Neural-network predictions for known or invented materials (not simulated directly):

[ML-r²SCAN] Ba4GeB3F21 (P1), neutral Ba vacancy, Ba-rich: total moment difference (final − initial) = 1.67 μ_B
[ML-r²SCAN] intermetallic Ag2Pd (I4/mmm), neutral vacant Ag site, Ag-rich: total moment difference (final − initial) = 0.00 μ_B
[ML-r²SCAN] rubidium zinc platinum oxide (Rb2ZnPt2O6) (C2/m), neutral vacant Rb site, Rb-rich: total moment difference (final − initial) = 1.05 μ_B
[ML-r²SCAN] PrZnSbO (P4/nmm), neutral Zn vacancy, Zn-rich (remark: 4f moments left out): total moment difference (final − initial) = 0.00 μ_B